# Surrogate-model predictions (not simulated directly)

ML-r2SCAN+D3 run on amorphous Si31Ge6Se63 (remark: a learned potential made the glass) finished: formation energy = -0.3 eV/atom
ML-r2SCAN+D3 run on amorphous Si–As–Se–S (11 at.% Si, 67 at.% As, 14 at.% Se and 8 at.% S) (remark: a learned potential made the glass) finished: formation energy = 0.0 eV/atom
ML-r2SCAN+D3 run on amorphous Ge–Si–As–Se–S (16 at.% Ge, 8 at.% Si, 5 at.% As, 54 at.% Se and 17 at.% S) (remark: a learned potential made the glass) finished: formation energy = -0.2 eV/atom
ML-r2SCAN run on amorphous Si65Ta35 oxynitride with 28% N (remark: a learned potential made the glass) finished: formation energy = -2.3 eV/atom
ML-r2SCAN+D3 run on amorphous As–Te–Se (45 at.% As, 20 at.% Te and 35 at.% Se) (remark: a learned potential made the glass) finished: formation energy = 0.0 eV/atom
ML-r2SCAN run on amorphous silicon magnesium oxide (Mg/(Si+Mg) = 0.13) (remark: a learned potential made the glass) finished: formation energy = -2.9 eV/atom
ML-r2SCAN+D3 run on amorphous Ge–Sb–Se (44 at.% Ge, 23 at.% Sb and 33 at.% Se) (remark: a learned potential made the glass) finished: formation energy = 0.0 eV/atom
ML-r2SCAN+D3 run on amorphous Ga–Sb–S (8 at.% Ga, 11 at.% Sb and 81 at.% S) (remark: a learned potential made the glass) finished: formation energy = -0.1 eV/atom
ML-r2SCAN+D3 run on amorphous Ga–Ge–Si–Se (8 at.% Ga, 11 at.% Ge, 10 at.% Si and 71 at.% Se) (remark: a learned potential made the glass) finished: formation energy = -0.3 eV/atom
ML-r2SCAN+D3 run on amorphous Bi29Te24Se47 (remark: a learned potential made the glass) finished: formation energy = -0.3 eV/atom
ML-r2SCAN run on amorphous Si70Sc22Al8 oxynitride with 21% N (remark: a learned potential made the glass) finished: formation energy = -2.6 eV/atom
ML-r2SCAN run on amorphous silicon strontium aluminum oxide (Sr/(Si+Sr+Al) = 0.26, Al/(Si+Sr+Al) = 0.09) (remark: a learned potential made the glass) finished: formation energy = -3.1 eV/atom
ML-r2SCAN+D3 run on amorphous Ge–As–Se (29 at.% Ge, 25 at.% As and 46 at.% Se) (remark: a learned potential made the glass) finished: formation energy = -0.1 eV/atom
ML-r2SCAN run on amorphous aluminum silicon scandium oxide (Si/(Al+Si+Sc) = 0.24, Sc/(Al+Si+Sc) = 0.12) (remark: a learned potential made the glass) finished: formation energy = -3.1 eV/atom
ML-r2SCAN+D3 run on amorphous Ga–Sb–S (10 at.% Ga, 52 at.% Sb and 38 at.% S) (remark: a learned potential made the glass) finished: formation energy = -0.2 eV/atom
ML-r2SCAN+D3 run on amorphous Ga–Ge–Te–Se (5 at.% Ga, 8 at.% Ge, 32 at.% Te and 55 at.% Se) (remark: a learned potential made the glass) finished: formation energy = -0.1 eV/atom
ML-r2SCAN run on amorphous SiTaLaON (20.9 at.% Si, 10.6 at.% Ta, 3.9 at.% La, 45.9 at.% O and 18.8 at.% N) (remark: a learned potential made the glass) finished: formation energy = -2.4 eV/atom
ML-r2SCAN+D3 run on amorphous As–Sb–S (58 at.% As, 20 at.% Sb and 22 at.% S) (remark: a learned potential made the glass) finished: formation energy = 0.0 eV/atom
ML-r2SCAN+D3 run on amorphous Ge18Te59Se23 (remark: a learned potential made the glass) finished: formation energy = 0.0 eV/atom
ML-r2SCAN+D3 run on amorphous Ge–Si–As–Te–Se (26 at.% Ge, 16 at.% Si, 23 at.% As, 28 at.% Te and 7 at.% Se) (remark: a learned potential made the glass) finished: formation energy = 0.0 eV/atom
ML-r2SCAN+D3 run on amorphous Ga–As (41 at.% Ga and 59 at.% As) (remark: a learned potential made the glass) finished: formation energy = -0.4 eV/atom
ML-r2SCAN run on amorphous Al71Y23Ge6 oxide (remark: a learned potential made the glass) finished: formation energy = -3.2 eV/atom
ML-r2SCAN+D3 run on amorphous Ge–Sb–Te–S (22 at.% Ge, 9 at.% Sb, 38 at.% Te and 31 at.% S) (remark: a learned potential made the glass) finished: formation energy = -0.1 eV/atom
ML-r2SCAN run on amorphous Si76Nd14Sc10 oxynitride with 28% N (remark: a learned potential made the glass) finished: formation energy = -2.5 eV/atom